crystal & symmetry & method & m_h [m_e] \\
\hline
triclinic C14H26AuF6N10Mg2Cl4P & P-1 & ML-r2SCAN+rVV10 & 8.7 \\